crystal; symmetry; functional; density [g/cm3]
Li2SnI4; R-3; ML-r2SCAN+U+rVV10; 4.38
SrZn3O4; P21; ML-DFT (r2SCAN); 5.32
AgAl₆Ge₂; P-62m, hexagonal; ML-DFT (r2SCAN); 4.44
Ag₂SnNb₃Bi₈F; Cm, monoclinic; ML-DFT (r2SCAN); 10.0